1. Ta0.5Ge0.27S0.23 glass: ML-r²SCAN+rVV10 (remark: a learned potential made the glass) formation energy per atom -0.38 eV/atom
2. Si0.49Te0.4In0.11 glass: ML-r²SCAN+rVV10 (remark: a learned potential made the glass) formation energy per atom 0.04 eV/atom
3. Zr0.69Nb0.21Bi0.1O2.05 glass: ML-r²SCAN+rVV10 (remark: a learned potential made the glass) formation energy per atom -3.29 eV/atom
4. Si0.62Ca0.24P0.09Ti0.05O1.8 glass: ML-r²SCAN+rVV10 (remark: a learned potential made the glass) formation energy per atom -3.03 eV/atom
5. amorphous Si84N16 oxide: ML-r²SCAN+rVV10 (remark: a learned potential made the glass) formation energy per atom -2.79 eV/atom
6. Te0.52Ti0.27Zr0.12Si0.09Ox glass: ML-r²SCAN+rVV10 (remark: a learned potential made the glass) formation energy per atom -2.13 eV/atom
7. amorphous Zn55Ga25Si20 oxide: ML-r²SCAN+rVV10 (remark: a learned potential made the glass) formation energy per atom -2.04 eV/atom
8. Se0.77Ag0.23 glass: ML-r²SCAN+rVV10 (remark: a learned potential made the glass) formation energy per atom 0.05 eV/atom
9. amorphous Co73Ta16P6Fe5: ML-r2SCAN (remark: a learned potential made the glass) formation energy per atom -0.01 eV/atom
10. amorphous La42Zr36Ba22 oxide: ML-r²SCAN+rVV10 (remark: a learned potential made the glass) formation energy per atom -3.59 eV/atom
11. amorphous Al54B28Ca18 oxynitride with 18% N: ML-r²SCAN+rVV10 (remark: a learned potential made the glass) formation energy per atom -2.73 eV/atom
12. Hf0.4Si0.33Ti0.27Ox glass: ML-r²SCAN+rVV10 (remark: a learned potential made the glass) formation energy per atom -3.34 eV/atom
13. N0.59B0.35C0.06 glass (ρ = 2.154 g/cm³): ML-r²SCAN+rVV10 (remark: a learned potential made the glass) formation energy per atom -0.88 eV/atom
14. In0.43Si0.25Al0.16Sn0.16O1.7 glass: ML-r²SCAN+rVV10 (remark: a learned potential made the glass) formation energy per atom -2.30 eV/atom
15. C-B glass (10 at.% B, balance C, ρ = 2.472 g/cm³): ML-r²SCAN+rVV10 (remark: a learned potential made the glass) formation energy per atom 0.56 eV/atom
16. GaInSnOx glass (Ga:In:Sn = 47:28:25): ML-r²SCAN+rVV10 (remark: a learned potential made the glass) formation energy per atom -1.87 eV/atom
17. Sn0.76Al0.24O1.88 glass: ML-r²SCAN+rVV10 (remark: a learned potential made the glass) formation energy per atom -2.04 eV/atom
18. amorphous Al83Nb14Ti3 oxide: ML-r²SCAN+rVV10 (remark: a learned potential made the glass) formation energy per atom -3.17 eV/atom
19. amorphous Nb59Bi41 oxide: ML-r²SCAN+rVV10 (remark: a learned potential made the glass) formation energy per atom -2.37 eV/atom
20. amorphous Al55Ta38Si7 oxide: ML-r²SCAN+rVV10 (remark: a learned potential made the glass) formation energy per atom -3.10 eV/atom
21. glassy Fe0.72B0.19In0.09 (ρ = 2.568 g/cm³): ML-r²SCAN+rVV10 (remark: a learned potential made the glass) formation energy per atom 0.28 eV/atom
22. amorphous Y45Hf25Ti17Zr13 oxide: ML-r²SCAN+rVV10 (remark: a learned potential made the glass) formation energy per atom -3.74 eV/atom
23. Al0.8Mg0.16Hf0.04O1.44 glass: ML-r²SCAN+rVV10 (remark: a learned potential made the glass) formation energy per atom -3.22 eV/atom
24. Ti0.46Nb0.32Si0.22O2.16 glass: ML-r²SCAN+rVV10 (remark: a learned potential made the glass) formation energy per atom -3.05 eV/atom
25. La0.46Se0.39Ga0.15 glass: ML-r²SCAN+rVV10 (remark: a learned potential made the glass) formation energy per atom -1.56 eV/atom
26. amorphous Ge7Sb8Te85: ML-r²SCAN+rVV10 (remark: a learned potential made the glass) formation energy per atom 0.09 eV/atom
27. Se0.62Zr0.34P0.04 glass: ML-r²SCAN+rVV10 (remark: a learned potential made the glass) formation energy per atom -1.25 eV/atom
28. silicon titanium oxynitride glass (Ti/(Si+Ti) = 0.31, N/(N+O) = 0.63): ML-r²SCAN+rVV10 (remark: a learned potential made the glass) formation energy per atom -1.83 eV/atom
29. amorphous Si67Ge17Ni16 oxynitride with 16% N: ML-r²SCAN+rVV10 (remark: a learned potential made the glass) formation energy per atom -2.29 eV/atom
30. Zr0.74Al0.26O1.87 glass: ML-r²SCAN+rVV10 (remark: a learned potential made the glass) formation energy per atom -3.56 eV/atom
31. In0.81Sr0.1Al0.09O1.45 glass: ML-r²SCAN+rVV10 (remark: a learned potential made the glass) formation energy per atom -2.03 eV/atom
32. lanthanum zirconium oxynitride glass (Zr/(La+Zr) = 0.3, N/(N+O) = 0.47): ML-r²SCAN+rVV10 (remark: a learned potential made the glass) formation energy per atom -2.64 eV/atom